Surrogate-model predictions for known or invented materials

crystal  symmetry  system  functional  remark  result
58.7Nb2O5–41.3BaO glass (mol%)  -  -  ML-r2SCAN+rVV10  a learned potential made the glass  modulus of elasticity in tension 55 GPa
monoclinic Hg1 Li2 S1 Si1 Te3  Cm, No. 8  missing Te atom, in the growth that favours it most  ML-r2SCAN+rVV10 with HSE06 band edges  further charges may be stable  defect formation enthalpy with the Fermi energy at midgap 1.55 eV
film of rhombohedral KPrS2(10-14) on trigonal SrZn2P2(0001)  -  -  ML-r2SCAN+rVV10  this method failed a lab check  ideal work of separation (W_sep) 0.77 J/m^2
triclinic C1 Hf1 O4  P-1, No. 2  (122) surface plane  an ML model of the study of adsorption in HSE06+D4 (starting from r2SCAN's structures)  -  F adsorption energy (HSE06+D4) 1.57 eV
Er4AgS3  Pm-3m  neutral Ag vacancy, Ag-rich  ML-DFT-r2SCAN  -  defect formation enthalpy ΔHf 0.65 eV
SrHfxGe1−xO3 (x = 0.25)/bismuth scandate heterojunction, coherently strained to (001)-oriented CaZrO3  -  -  an ML model of a dielectric-dependent hybrid+SOC  this method failed a lab check  conduction-band edge of BiScO3 above that of SrHf0.25Ge0.75O3 0.23 eV
β-(AlxGa1−x)2O3 (x = 0.25)/β-Al0.5In0.25Ga1.25O3 heterojunction, coherently strained to (−201)-oriented β-AlGaO3  -  -  an ML model of a dielectric-dependent hybrid+SOC  this method failed a lab check  conduction-band edge of β-Al0.5In0.25Ga1.25O3 above that of β-Al0.5Ga1.5O3 -0.14 eV
monoclinic C4H4S8O2  P21/c, No. 14  -  ML-r2SCAN+rVV10  -  electron band mass 2.68 m₀
In0.3125Ga0.6875P0.875Sb0.125/ZnxMg1−xS (x = 0.3125) heterojunction, coherently strained to (001)-oriented InP  -  -  ML-HSE06+SOC  this method failed a lab check  conduction-band edge of Zn0.3125Mg0.6875S above that of In0.3125Ga0.6875P0.875Sb0.125 0.49 eV
cobalt aluminide (110) on calcium titanate (100)  -  -  ML-r2SCAN+rVV10 with HSE06 band edges  -  ΦBn 0.15 eV
C59Sr41 glass (2.484 g/cm3)  -  -  ML-r2SCAN+rVV10  a learned potential made the glass  formation energy per atom (E_form) -0.13 eV per atom
tetragonal C2 S3 Ti6  I4/mmm, No. 139  -  ML-DFT-r2SCAN  -  bare plasma frequency ωpl 3.02 eV
K2Ca2US6  C2/m  (11-1) surface, from the bulk band edges  ML-r2SCAN+rVV10  -  ionisation energy 5.19 eV
tetragonal Mn1 O1 Pd1 V1  P4/nmm, No. 129  -  ML-DFT-r2SCAN  -  predicted bandgap 0.00 eV
magnesium diboride/zinc oxide (0001)  -  -  ML-r2SCAN with HSE06 band edges  this method failed a lab check  ΦBn -0.55 eV
monoclinic As1 P3 Ru1  Pc, No. 7  (010) surface plane  ML-r2SCAN+rVV10  -  ionisation energy 5.26 eV